At the ML-rev-vdW-DF2 level, Ga2Se2S (Imm2) shows an estimated energy gap of 1.18 eV. At the ML-r2SCAN level, Cu6IrAl (Amm2) shows an estimated energy gap of 0.00 eV. At the ML-optB86b-vdW level, Rb2Na2MoS3O14 (C2/c) shows an estimated energy gap of 2.59 eV. According to ML-r²SCAN+rVV10, Cu2NiNbMg5 (P-1) has an estimated energy gap of 0.00 eV. At the ML-r2SCAN level, Zn4Ni3Te12Rh2 (P4mm) shows an estimated energy gap of 0.00 eV. At the ML-r²SCAN+U level, Ga3Fe(VO4)4 (Pm) shows an estimated energy gap of 2.56 eV. At the ML-r²SCAN+U+rVV10 level, AgZnCrF6 (P-31c) shows an estimated energy gap of 3.05 eV. According to ML-r²SCAN+rVV10, Sn5As2Te2 (P-3m1) has an estimated energy gap of 0.00 eV. According to ML-r²SCAN+rVV10, cadmium gallium telluride (C2221) has an estimated energy gap of 1.28 eV. According to ML-r2SCAN, GaRhZrO5 (Pc) has an estimated energy gap of 1.62 eV. At the ML-r²SCAN+rVV10 level, K3La2CeSe6 (C2/m) shows an estimated energy gap of 1.03 eV. According to ML-r2SCAN, RbNb2BiTe (P4/mmm) has an estimated energy gap of 0.00 eV. At the ML-r2SCAN level, CsYTeHSe5 (P-3) shows an estimated energy gap of 0.94 eV. At the ML-r2SCAN level, Co2SiNi6 (R-3) shows an estimated energy gap of 0.00 eV. At the ML-r2SCAN level, ZrTe3O8 (Ia-3) shows an estimated energy gap of 3.99 eV. According to ML-r²SCAN+rVV10, Sc2ZnAs4 (P2) has an estimated energy gap of 0.00 eV. According to ML-r²SCAN0, Sr3GeO5 (P4/ncc) has an estimated energy gap of 5.96 eV. According to ML-r²SCAN+rVV10, Cs3Au3Bi2 (R-3m) has an estimated energy gap of 1.35 eV. According to ML-r2SCAN, Na2Mo3Se4 (P-1) has an estimated energy gap of 1.31 eV. At the ML-r2SCAN level, W4Re (Fmmm) shows an estimated energy gap of 0.00 eV. At the ML-r2SCAN level, Lu4HfC4 (C2/m) shows an estimated energy gap of 0.00 eV. At the ML-optB86b-vdW level, Ag2Ge6Mo3Pt6 (P1) shows an estimated energy gap of 0.00 eV. At the ML-r2SCAN level, niobium dioxide bromide (Cmcm) shows an estimated energy gap of 1.64 eV. According to ML-r2SCAN, Mg3Al12In5Ga10 (P4/mmm) has an estimated energy gap of 0.00 eV.